Machine-learning estimates, not calculations

A nearest-neighbor pair of a Cu interstitial and F replacing an O atom in orthorhombic Si2N2O was studied in ML-predicted HSE06, where its fixed-charge binding energy for F_O(-1) + Cu_i(-1) → F_O–Cu_i(-2) equals 0 eV.
Within surrogate HSE06, Fe on Zr's site next to interstitial N in monoclinic ZrO2 in P21/c is found to have a binding energy for Fe_Zr(-1) + N_i(0) → Fe_Zr–N_i(-1) of 0.74 eV.
Within ML-predicted HSE06, a Fe_i interstitial paired with a H_i interstitial in cassiterite (SnO2) is found to have a binding energy (positive if they attract) (Fe_i(0) + H_i(+1) → Fe_i–H_i(+1)) of 0.38 eV.
Within ML-HSE06, the Br_As-Nb_Ga pair in cubic GaAs is found to have a fixed-charge binding energy for Br_As(+2) + Nb_Ga(0) → Br_As–Nb_Ga(+2) of 0.5 eV.
K substituting for Hf next to a missing Hf atom in HfZrO4 in Pc (an ordered alloy) was studied in ML-estimated HSE06, where its charge-neutral pair binding energy equals 2.22 eV.
Vanadium in an interstitial position complexed with F on the Si site in zinc-blende Si0.5Ge0.5 (an ordered alloy) was studied in surrogate DFT-HSE06, where its pairing energy (positive means attraction) for F_Si[+1] + vanadium_i[+1] -> (F_Si–vanadium_i)[+2] equals 1.04 eV.
A complex of beryllium at a boron site and titanium substituting for boron in bulk hexagonal BN was studied in ML-HSE06, where its binding energy (positive if they attract) (Be_B(-1) + Ti_B(-1) → Be_B–Ti_B(-2)) equals -0.5 eV.
Within ML-predicted HSE06, Y on the Hf site beside As on the Hf site in HfSiO4 in I41/amd is found to have a binding energy when E_F lies at the conduction band's bottom of -0.77 eV.
Within ML-HSE06, the Mn-on-Si substitution in the first coordination shell of the C-on-N substitution in β-Si3N4 is found to have a binding energy for C_N(-1) + Mn_Si(-2) → C_N–Mn_Si(-3) of -1.71 eV.
Within estimated HSE06, Sn substituting for Ca beside substitutional Ge on the Ca sublattice in fluorite CaF2 is found to have a binding energy, neutral complex from neutral partners of 0.79 eV.
A nearest-neighbor pair of interstitial Mn and interstitial Li in diamond was studied in ML-predicted HSE06, where its binding energy (positive if they attract) (between neutral defects) equals 3.21 eV.
Se on S's site next to interstitial Mn in bulk 2H-MoS2 was studied in estimated HSE06, where its energy gain upon Se_S(0) + Mn_i(0) → Se_S–Mn_i(0) equals -0.02 eV.
Within ML-HSE06, substitutional molybdenum on the beryllium sublattice next to the beryllium vacancy in wurtzite BeO is found to have an energy gain upon Mo_Be(0) + v_Be(-2) → Mo_Be–v_Be(-2) of 0.62 eV.
Lu replacing a Ga atom beside a F_Sb substitution in zinc-blende GaSb was studied in ML-predicted HSE06, where its fixed-charge binding energy (q = 0) equals 1.03 eV.
The first-neighbour pair formed by an extra C atom between lattice sites and F substituting for Te in zinc-blende CdTe was studied in ML-predicted HSE06, where its complex binding energy for total charge -1 equals 1.12 eV.
The Cd_Ge-N_i complex in rutile GeO2 was studied in ML-predicted HSE06, where its binding energy of the -3 complex equals -0.76 eV.
Within ML-predicted HSE06, Fe at a site normally held by Cu and the Cr interstitial on neighbouring sites in Cu2O in Pn-3m is found to have a binding energy associated with Fe_Cu(0) + Cr_i(0) → Fe_Cu–Cr_i(0) of 0.65 eV.
Within surrogate HSE06, As on Mg's site next to La on Mg's site in rock-salt MgO is found to have a binding energy (positive if they attract) (As_Mg(-1) + La_Mg(+1) → As_Mg–La_Mg(0)) of 0.87 eV.
Within estimated HSE06, Zn on Ga's site next to Zr on Ga's site in wurtzite GaN is found to have a binding energy (positive if they attract) (Zn_Ga(-1) + Zr_Ga(+1) → Zn_Ga–Zr_Ga(0)) of 0.57 eV.
Within ML-estimated HSE06, the first-neighbour pair formed by the N vacancy and Se on the N sublattice in wurtzite AlN is found to have a binding energy (positive if they attract) (Se_N(+1) + v_N(+2) → Se_N–v_N(+3)) of -0.6 eV.
Within surrogate HSE06, a complex of C at a site normally held by La and C on the La sublattice at nearest-neighbour separation in rhombohedral LaAlO3 is found to have an energy gain upon C_La(-1) + C_La(-1) → C_La–C_La(-2) of 3.16 eV.
Within ML-predicted HSE06, the nearest-neighbour configuration of Se substituting for Si and an extra F atom between lattice sites in diamond cubic Si in Fd-3m is found to have a stabilization energy of the pair in Se_Si(+1) + F_i(-1) → Se_Si–F_i(0) of 1.09 eV.
Ca on In's site next to a vacancy of O in bixbyite In2O3 was studied in estimated HSE06, where its binding energy of the pair in charge state +2 equals 0.47 eV.
Within surrogate HSE06, P substituting for O next to an Y vacancy in bixbyite Y2O3 is found to have a defect-pair binding energy for P_O(+5) + v_Y(-1) → P_O–v_Y(+4) of 7.49 eV.
Within ML-HSE06, an oxygen vacancy next to an extra, interstitial beryllium atom in hexagonal La2O3 in P-3m1 is found to have a complex binding energy for total charge +1 of 0.48 eV.
A complex of interstitial iron and an extra, interstitial hydrogen atom in antiferrodistortive SrTiO3 was studied in ML-HSE06, where its binding energy in the neutral charge state equals 0.09 eV.
Within ML-predicted HSE06, a single Co interstitial immediately neighbouring a single F atom replacing O in monoclinic HfO2 is found to have a pair binding energy (F_O(+1) + Co_i(0) → F_O–Co_i(+1)) of 0.15 eV.
A N_O substitution beside a Fe_Al substitution in sapphire (Al2O3) was studied in ML-predicted HSE06, where its energy released by the reaction Fe_Al(-2) + N_O(-1) → Fe_Al–N_O(-3) equals -1.04 eV.
A complex of substitutional Ba on the Si sublattice and a F atom at an interstitial site in α-quartz SiO2 was studied in ML-predicted HSE06, where its reaction energy gain for Ba_Si(+1) + F_i(+1) → Ba_Si–F_i(+2) equals 2.26 eV.
Within ML-predicted HSE06, a tellurium atom occupying an oxygen site paired with a V_In vacancy in InGaZnO4 in P2/m (an ordered alloy) is found to have a complex binding energy, Te_O(+1) + v_In(0) → Te_O–v_In(+1) of 5.21 eV.
Within ML-HSE06, a nearest-neighbor pair of a vacancy on the Te site and a Sn_Zn substitution in sphalerite ZnTe is found to have a binding energy at E_F = the valence band's top of -1.18 eV.
The P_O-F_i pair in ceria (CeO2) in Fm-3m was studied in estimated HSE06, where its binding energy for all-neutral constituents equals 2.33 eV.